Machine-learning estimates, not calculations

monoclinic HfO2 (P21/c, #14), B-Ta pair (BHf–TaHf) by ML-estimated HSE06 hybrid DFT (remark: shallow levels aren't counted) => transition level below conduction band (-1/-2) 0.62 eV